These calculated values have been blurred a little, so none is exact

With approximate HSE, we obtain for Zr diffusing interstitially in magnesium monoxide (q=+2, unpaired electrons: 2) (remark: In r2SCAN a form with the displaced host atom further from the guest, or the host further rearranged, lies up to 0.6 eV below the lowest compact form; If the spin changes on the way, to 0 unpaired electrons, the barrier in r2SCAN could be as low as 0.55 eV; If the spin changes on the way, to 0 unpaired electrons, the barrier in HSE06 could be as low as 0.45 eV) a migration barrier in all three dimensions of 1.21 eV.